formula  theory  remark  formation energy E_f [eV atom⁻¹]
amorphous InGaSiZnOx (In:Ga:Si:Zn = 47:26:16:11)  ML-r²SCAN+rVV10  a learned potential made the glass  -2.04
amorphous AlPSnWOx (Al:P:Sn:W = 44:28:17:11)  ML-r²SCAN+rVV10  a learned potential made the glass  -2.60
amorphous Al-Si-La-O-N (cation ratio Al:Si:La = 73:23:4, N/(N+O) = 0.22)  ML-r²SCAN+rVV10  a learned potential made the glass  -2.73
amorphous InGaHfOx (In:Ga:Hf = 60:29:11)  ML-r²SCAN+rVV10  a learned potential made the glass  -2.09
amorphous Al–B–N–H (16 at.% Al, 13 at.% B, 26 at.% N and 45 at.% H, 2.545 g/cm3)  ML-r²SCAN+rVV10  a learned potential made the glass  -0.62
amorphous AlBNbOx (Al:B:Nb = 57:31:12)  ML-r²SCAN+rVV10  a learned potential made the glass  -2.94
amorphous Si-B-Ca-O-N (cation ratio Si:B:Ca = 58:36:6, N/(N+O) = 0.28)  ML-r²SCAN+rVV10  a learned potential made the glass  -2.27
amorphous Ca–Al–Si (68 at.% Ca, 17 at.% Al and 15 at.% Si)  ML-DFT-r2SCAN  a learned potential made the glass  -0.14
amorphous BiLaHfOx (Bi:La:Hf = 46:30:24)  ML-r²SCAN+rVV10  a learned potential made the glass  -2.67
amorphous Ge–Si–Se (29 at.% Ge, 29 at.% Si and 42 at.% Se)  ML-r²SCAN+rVV10  a learned potential made the glass  -0.12
amorphous Si-Al-O-N (cation ratio Si:Al = 93:7, N/(N+O) = 0.28)  ML-r²SCAN+rVV10  a learned potential made the glass  -2.34
amorphous Zr–Cu–P (51 at.% Zr, 34 at.% Cu and 15 at.% P)  ML-DFT-r2SCAN  a learned potential made the glass  -0.45
amorphous Sb–Te–Se (8 at.% Sb, 86 at.% Te and 6 at.% Se)  ML-r²SCAN+rVV10  a learned potential made the glass  0.10
amorphous Ge–Sb–Se (13 at.% Ge, 40 at.% Sb and 47 at.% Se)  ML-r²SCAN+rVV10  a learned potential made the glass  -0.10
amorphous Si57H26N17 at 2.247 g/cm³  ML-r²SCAN+rVV10  a learned potential made the glass  -0.15
amorphous W–Ge–Te (8 at.% W, 38 at.% Ge and 54 at.% Te)  ML-r²SCAN+rVV10  a learned potential made the glass  0.05
amorphous Pb87Al13 oxide  ML-r²SCAN+rVV10  a learned potential made the glass  -1.48
amorphous GeBLaOx (Ge:B:La = 56:23:21)  ML-r²SCAN+rVV10  a learned potential made the glass  -2.32
amorphous Ge–Si–Se (14 at.% Ge, 24 at.% Si and 62 at.% Se)  ML-r²SCAN+rVV10  a learned potential made the glass  -0.31
amorphous Sn57Ga34W9 oxide  ML-r²SCAN+rVV10  a learned potential made the glass  -1.86
amorphous germanium silicon oxide (Ge0.93Si0.07O2)  ML-r²SCAN+rVV10  a learned potential made the glass  -1.80
amorphous In48Al25Sn16B11 oxide  ML-r²SCAN+rVV10  a learned potential made the glass  -2.19
amorphous La80Mg16Y4  ML-DFT-r2SCAN  a learned potential made the glass  0.02
amorphous indium strontium tungsten oxide (Sr/(In+Sr+W) = 0.17, W/(In+Sr+W) = 0.05)  ML-r²SCAN+rVV10  a learned potential made the glass  -2.01
amorphous Ge–Si–Te–Se (11 at.% Ge, 14 at.% Si, 59 at.% Te and 16 at.% Se)  ML-r²SCAN+rVV10  a learned potential made the glass  -0.04
amorphous Al–Te–S (8 at.% Al, 62 at.% Te and 30 at.% S)  ML-r²SCAN+rVV10  a learned potential made the glass  -0.09
amorphous Zr-Sc-Hf-O-N (cation ratio Zr:Sc:Hf = 67:21:12, N/(N+O) = 0.13)  ML-r²SCAN+rVV10  a learned potential made the glass  -3.42
amorphous SiPAlOx (Si:P:Al = 65:22:13)  ML-r²SCAN+rVV10  a learned potential made the glass  -2.83
amorphous Si-B-O-N (cation ratio Si:B = 89:11, N/(N+O) = 0.37)  ML-r²SCAN+rVV10  a learned potential made the glass  -2.11
amorphous Si75Ti21Ni4 oxynitride with 69% N  ML-r²SCAN+rVV10  a learned potential made the glass  -1.67
amorphous Ga–Ge–Si (14 at.% Ga, 40 at.% Ge and 46 at.% Si)  ML-r²SCAN+rVV10  a learned potential made the glass  0.16
amorphous Hf-Sr-Y-O-N (cation ratio Hf:Sr:Y = 77:12:11, N/(N+O) = 0.06)  ML-r²SCAN+rVV10  a learned potential made the glass  -3.60